## Ge3N4 (space group Fd-3m), Sb on Ge's site
ML-r2SCAN with HSE06 band edges results
remark: further charges may be stable
(+/0) thermodynamic transition level above the valence band edge: 3.41 eV

## Sc2CF2 (space group P-3m1), N replacing C (N_{C})
ML-DD-RSH-CAM results
remark: further charges may be stable
(+/0) thermodynamic transition level above the valence band edge: 2.25 eV